# Approximate values from a learned model (not simulated directly)

When a-Hf-Si (34 at.% Si, balance Hf) is calculated with ML-r2SCAN+rVV10 (remark: a learned potential made the glass), the material density is 11.47 g/cc.

We ran ML-HSE06+D3 on PtSiP8F24 (Cmm2) and found that its predicted energy gap is 3.57 eV.

We ran ML-r2SCAN+rVV10 on amorphous Ge16Si8Se76 (remark: a learned potential made the glass) and found that its material density is 3.93 g/cc.

We ran ML-r2SCAN+rVV10 on non-crystalline SiMgON (31.3 at.% Si, 5.5 at.% Mg, 53 at.% O and 10.1 at.% N) (remark: a learned potential made the glass) and found that its ΔEf is -2.61 eV/atom.